ML estimates for possibly hypothetical materials (not first-principles results):

Crystal  Space group  Functional  Daylight through a 10 nm film [%]
BiPd₃Y₄  No. 139  ML-r2SCAN  40.1
V₆Ti₅Zr  No. 71  ML-r2SCAN  26.0